- La4Ti3O12(01-12) (R-3) on top of CuAlS2(101) (I-42d): ML-r2SCAN+rVV10 minimum distance across the interface d_min 1.73 Å
- PbSnO4 (lead tin oxide) in P2_1/c, at 300 K: ML-DFT-r2SCAN median group speed of heat-conducting phonon modes 2.77 km s⁻¹
- Ca4ScPd in P4/mmm: ML-DFT-r2SCAN largest principal plasma frequency 2.99 eV
- Ga(HF2)F2 in P2_1/c: ML-r2SCAN+rVV10 Debye temperature ΘD based on the mean phonon frequency ⟨ω⟩ 972 K
- a-Hf0.48Si0.37Sc0.15O0.903N0.681: ML-r2SCAN+rVV10 (remark: a learned potential made the glass) average coordination number of the cations 5.19
- Ni2RhGe (nickel rhodium germanide) in P4/mmm: ML-DFT-r2SCAN imaginary part of the interband dielectric function at 1 eV 50.6
- Ba2Pt3RuO12 (barium platinum ruthenium oxide) in R-3m: ML-DFT-r2SCAN R at λ = 650 nm 24.0 %
- Yb12Si14Pt7Au3 in P-3: ML-DFT-r2SCAN energy of the lowest-lying plasmon 15.9 eV
- HgTi(NbO4)2 in C2/m: ML-r2SCAN shifted to the HSE06 gap long-wavelength refractive index 2.22
- AgBe2GaS4 (silver beryllium gallium sulfide) in I-42m, Ga-site Al: ML-r2SCAN with HSE06 band edges (remark: further charges may be stable) acceptor level (0/−1) below Ec 0.28 eV
- ZnxMg1−xS (x = 0.25)/ZnSe1−xTex (x = 0.0625) interface, (001) orientation, at the in-plane lattice constant of GaAs: ML-HSE06+SOC predicted bandgap of the first layer 4.08 eV
- CoPt2TeO5 in Imm2: ML-r2SCAN+U energy of the lowest non-ferromagnetic order relative to the ferromagnetic state -7 meV per magnetic atom
- RuO2(110) with a La(001) overlayer: ML-r2SCAN+rVV10 (remark: this method failed a lab check) Young's contact angle 0 °
- SiPd2PtO6 in Cmmm: ML-DFT-r2SCAN cohesive energy Ec 4.67 eV atom⁻¹
- Ta-Co-Ni-Ag compound Ta10Co5Ni18Ag3 in C2/m: ML-DFT-r2SCAN largest principal plasma frequency 2.33 eV
- SrF2(110) (Fm-3m) on top of FeSn(0001) (P6/mmm): ML-r2SCAN+rVV10 minimum distance across the interface d_min 2.22 Å
- Ba2Ca12MgPo15 in Immm: ML-DFT-r2SCAN highest infrared intensity among the vibrational modes 1347 km/mol
- PbCuCrS3 (lead copper chromium sulfide) in Cmcm: ML-r2SCAN+rVV10 Young modulus 89 GPa
- ZnxCd1−xSe (x = 0.1875)/GaP interface, (001) orientation, at the in-plane lattice constant of InP: ML-HSE06+SOC predicted bandgap of the second layer 0.85 eV
- SrMnO3 (strontium manganese oxide) in P2_1/m, at 300 K: ML-DFT-r2SCAN κ_lat (grain size 100 nm) 6.2 W m⁻¹ K⁻¹
- Ca2Pd2Si in C2/c: ML-r2SCAN+rVV10 energy of the lowest-lying plasmon 11.7 eV
- Cs2Pr2Cd8Te11Se in P31m: ML-DD-r2SCANH with spin-orbit coupling (remark: 4f levels left out) Eg^dir − Eg (DD-r2SCANH) 0.009 eV
- MgZrC3 in Pbam, Mg on Zr's site, in the growth that favours it most: ML-r2SCAN with HSE06 band edges (remark: further charges may be stable) defect formation energy at the valence band maximum (q = -1) 2.61 eV
- Ba7Mn4O15 (barium manganese oxide) in I4/mmm: ML-r2SCAN+U saturation magnetic polarisation Js 0.002 T